Calculated results with some random noise added

corundum (Al2O3), Zn-La pair (Zn(Al)–La(Al)) by approximate hybrid DFT (HSE06) (remark: La_Al–Zn_Al(+3) may not be converged; the host may rearrange around La_Al–Zn_Al(+3)) → E_b for La(Al)^•• + Zn(Al)^• ⇌ (La(Al)-Zn(Al))^••• (positive means attraction) 0.43 eV
zinc-blende GaAs (F-43m), As on Ga's site next to Si on Ga's site by approximate hybrid DFT (HSE06) → E_b for As(Ga)^•• + Si(Ga)^• ⇌ (As(Ga)-Si(Ga))^••• (positive means attraction) -0.19 eV
ZrSiO4 (I41/amd), Y on Zr's site next to Y on Zr's site by approximate hybrid DFT (HSE06) → E_b for Y(Zr)′ + Y(Zr)′ ⇌ (Y(Zr)-Y(Zr))′′ (positive means attraction) -0.24 eV
4H-SiC (P63mc), Al on Si's site next to Mg on Si's site by approximate hybrid DFT (HSE06) → E_b for Al(Si)′ + Mg(Si)′ ⇌ (Al(Si)-Mg(Si))′′ (positive means attraction) -0.41 eV
cuprite Cu2O, Zn-Zn pair (Zn(Cu)–Zn(Cu)) by approximate hybrid DFT (HSE06) → E_b for E_F at the VBM (positive means attraction) -0.69 eV
wurtzite GaN (P63mc), Al on Ga's site next to Li on Ga's site by approximate hybrid DFT (HSE06) → E_b for Al(Ga)^× + Li(Ga)′′ ⇌ (Al(Ga)-Li(Ga))′′ (positive means attraction) 0.23 eV
Si, Ge-vacancy complex (v(Si)–Ge(Si)) by approximate hybrid DFT (HSE06) → E_b for Ge(Si)^× + v(Si)^• ⇌ (Ge(Si)-v(Si))^• (positive means attraction) 0.61 eV
β-N4Si3 (P6_3/m), Ti-Mg pair (Ti(Si)–Mg(Si)) by approximate hybrid DFT (HSE06) (remark: some electrons of Mg_Si–Ti_Si(-3) may be the host's own) → E_b for Mg(Si)′′ + Ti(Si)′ ⇌ (Mg(Si)-Ti(Si))′′′ (positive means attraction) -1.01 eV
2H-MoS2 (P63/mmc), O on S's site next to Ta on Mo's site by approximate hybrid DFT (HSE06) → E_b for neutral defects (positive means attraction) 0.75 eV
monoclinic HfO2 (P2_1/c), vacancy-C pair (v(O)–C(O)) by approximate hybrid DFT (HSE06) → E_b for E_F at the CBM (positive means attraction) -0.11 eV
alpha-SnO (P4/nmm), vacancy of Sn next to a vacancy of Sn by approximate hybrid DFT (HSE06) (remark: v_Sn–v_Sn(-4) may not be converged) → E_b for v(Sn)′′ + v(Sn)′′ ⇌ (v(Sn)-v(Sn))′′′′ (positive means attraction) -0.09 eV
α-quartz O2Si, As-As pair (As(Si)–As(Si)) by approximate hybrid DFT (HSE06) → E_b for E_F at the VBM (positive means attraction) -0.88 eV
monoclinic O2Zr (P2_1/c), vacancy-Ta pair (v(O)–Ta(Zr)) by approximate hybrid DFT (HSE06) → E_b for neutral defects (positive means attraction) 0.45 eV
2H-WSe2 (P63/mmc), Cl on Se's site next to Cl on Se's site by approximate hybrid DFT (HSE06) → E_b for neutral defects (positive means attraction) -0.07 eV
monoclinic InGaZnO4 (indium gallium zinc oxide) (P2/m), vacancy-N pair (v(O)–N(O)), alloy in an ordered configuration by approximate hybrid DFT (HSE06) → E_b for neutral defects (positive means attraction) 1.07 eV
cubic C (Fd-3m), O-Be pair (O(C)–Be(C)) by approximate hybrid DFT (HSE06) → E_b for Be(C)′ + O(C)^× ⇌ (Be(C)-O(C))′ (positive means attraction) 5.03 eV
beta-Ga2O3 (C2/m), C on O's site next to Mg on Ga's site by approximate hybrid DFT (HSE06) → E_b for C(O)^× + Mg(Ga)′ ⇌ (C(O)-Mg(Ga))′ (positive means attraction) -0.69 eV
monoclinic ordered Hf0.5Zr0.5O2 (Pc), Sc-N pair (Sc(Hf)–N(O)), alloy in an ordered configuration by approximate hybrid DFT (HSE06) → E_b for N(O)′ + Sc(Hf)′ ⇌ (N(O)-Sc(Hf))′′ (positive means attraction) -0.61 eV
InP (indium phosphide), Si-Mg pair (Si(In)–Mg(In)) by approximate hybrid DFT (HSE06) → E_b for E_F at the CBM (positive means attraction) 0.25 eV
hexagonal La2O3 (P-3m1), H-vacancy pair (H(i)–v(La)) by approximate hybrid DFT (HSE06) → E_b for v(La)′′′ + H(i)^• ⇌ (v(La)-H(i))′′ (positive means attraction) 1.32 eV
AlN (aluminum nitride), Ga-C pair (Ga(Al)–C(N)) by approximate hybrid DFT (HSE06) → E_b for E_F at the CBM (positive means attraction) 0.28 eV
Ge, N-B pair (N(Ge)–B(Ge)) by approximate hybrid DFT (HSE06) → E_b for B(Ge)′ + N(Ge)′ + e⁻ ⇌ (B(Ge)-N(Ge))′′′ (positive means attraction) -0.46 eV
orthorhombic N2OSi2 (Cmc2_1), O-N pair (O(N)–N(O)) by approximate hybrid DFT (HSE06) → E_b for N(O)′ + O(N)^• ⇌ (N(O)-O(N))^× (positive means attraction) 1.12 eV
cubic O3Sc2, vacancy-N pair (v(Sc)–N(O)) by approximate hybrid DFT (HSE06) → E_b for N(O)^× + v(Sc)′′′ ⇌ (N(O)-v(Sc))′′′ (positive means attraction) -0.15 eV